Estimated by a model fitted to DFT

compound; theory; remark; work of separation [J/m2]
CuAu (101) in contact with TiSi-terminated Ti₅Si₃ (0001) (Mn5Si3 structure); estimated r²SCAN+rVV10; this method has passed no lab check, and failed one on pairs that react; 2.96